Machine-learning estimates, not calculations

Compound & Method & Work of separation [J/m²] \\
\hline
monoclinic GeS$_{2}$(001)/hexagonal CdS(10$\bar{1}$0) & ML-r²SCAN+rVV10 & 0.22 \\